Properties predicted by machine learning for known or invented materials

[ML-r²SCAN] (01-12) TbSc(BO3)2 surface in R-3, rhombohedral: surface energy = 0.99 J/m²
[ML-r2SCAN+rVV10] RbK8Br in R3m, (10-10) surface: surface energy = 0.14 J/m²
[ML-r²SCAN] AgHg2ZnS4 in Cm, (010) surface: surface energy = 0.28 J/m²
[ML-r2SCAN+rVV10] (118) Zr2Ge3 surface in I-4m2, tetragonal: surface energy = 1.59 J/m²
[ML-r²SCAN] Ba16SnSi7O32 in P1, (001) surface: surface energy = 0.73 J/m²
[ML-r²SCAN] (112) CaPdSn5 surface in P4/mmm, tetragonal: surface energy = 0.45 J/m²
[ML-r²SCAN] (110) Fe5GaAl2 surface in I4/mmm, tetragonal: surface energy = 1.86 J/m²
[ML-r²SCAN] (110) Re3ZnC surface in Pm-3m, cubic: surface energy = 2.46 J/m²